| Formula | Symmetry | Method | RMS Fermi velocity [×10⁵ m/s] |
|---|---|---|---|
| Sc4Ga | I4/m | ML-r2SCAN meta-GGA | 2.41 |
| Y8Sb5 | R-3m | ML-r2SCAN meta-GGA | 2.75 |
| La2Ru2Al | C2/c | ML-r2SCAN meta-GGA | 3.30 |
| ErAl2Pt6Au2 | F-43m | ML-r2SCAN meta-GGA | 5.40 |
| Ni7GaSn2As2 | Cmm2 | ML-r2SCAN meta-GGA | 4.24 |
| SrCa6La3CeCuPt10 | P4mm | ML-r2SCAN+rVV10 | 4.92 |
| Y2CuAg2 | P4/mbm | ML-r2SCAN meta-GGA | 4.07 |
| Au3Ni7Rh2 | Fm-3 | ML-r2SCAN meta-GGA | 3.28 |
| NbHf2Fe9 | R-3m | ML-r2SCAN meta-GGA | 3.08 |
| Zr6GaSe2 | P-62m | ML-r2SCAN meta-GGA | 2.36 |
| MgV3Co2Ni12Hg6 | P4/mmm | ML-r2SCAN meta-GGA | 2.74 |
| Mg2CrB6 | P6/mmm | ML-r2SCAN meta-GGA | 5.31 |
| CoNi47Ge12Se12 | P42/mmc | ML-r2SCAN meta-GGA | 2.67 |
| BaFe2B2 | I4/mmm | ML-r2SCAN meta-GGA | 2.40 |
| CaNb3Ni6 | P6322 | ML-r2SCAN meta-GGA | 1.85 |
| MgAu2CuB | P4/mmm | ML-r2SCAN meta-GGA | 8.1 |
| Ba8Si | I4/mmm | ML-r2SCAN meta-GGA | 2.34 |
| Sr3Ni3In8 | C2/m | ML-r2SCAN meta-GGA | 4.83 |
| Co4ZnSn5 | P4/mmm | ML-r2SCAN meta-GGA | 3.66 |
| Hf4Ge3Te | Pmmn | ML-r2SCAN+rVV10 | 5.06 |
| NaMnGeSe3 | Cmcm | ML-r2SCAN+rVV10 | 3.58 |
| OMn2Si2 | I4/mmm | ML-r2SCAN meta-GGA | 3.63 |
| Er6MnFe | I4/mmm | ML-r2SCAN meta-GGA | 2.48 |
| Sr3Mg15Pd2Pt16Au21 | C2 | ML-r2SCAN meta-GGA | 6.01 |
| IrPd2Au | I4/mmm | ML-r2SCAN meta-GGA | 3.50 |
| Ba2Cu2GeSiAs2 | P-4m2 | ML-r2SCAN meta-GGA | 6.41 |
| V4Ir2CAu | P-3m1 | ML-r2SCAN meta-GGA | 3.32 |
| HfTiRh | P4/mmm | ML-r2SCAN meta-GGA | 3.95 |
| Sn2Co2Zn | Fd-3m | ML-r2SCAN meta-GGA | 2.81 |
| Ca8Be9Al3Pb3Au9 | P4/mmm | ML-r2SCAN meta-GGA | 6.48 |
| Hf2Zr4Ge3C3 | C2/c | ML-r2SCAN meta-GGA | 5.46 |
| Ta19Al4Ni21Rh21 | Imm2 | ML-r2SCAN meta-GGA | 2.34 |